A fitted model's guesses for known or invented materials.

| Compound | Space group | System | Method | Result |
|---|---|---|---|---|
| cerium(001)–β-gallia-structured alumina(100) interface | - | - | ML-r2SCAN+rVV10 with HSE06 band edges | electron barrier 1.5 eV |
| InAlP₂(110) surface | No. 122 | from the bulk band edges | ML-HSE | ionization energy 5.9 eV |
| PbSb₂S₄ | No. 14 | - | ML-r2SCAN+rVV10 | hole mass 1.0 m_e |
| lead(110) contact to 1L MoSi₂N₄ | - | - | ML-r2SCAN+rVV10 | unrelaxed work of separation 0.3 J/m² |